{"formula": "Sr2Ce3Zr4Co2N12", "sg": "Cmcm, orthorhombic", "case": "Sr_i center, growth conditions giving the lowest defect formation energy", "xc": "ML-r²SCAN with HSE06 band edges", "remark": "further charges may be stable", "defect formation energy E^f for a mid-gap Fermi level [eV]": 4.7}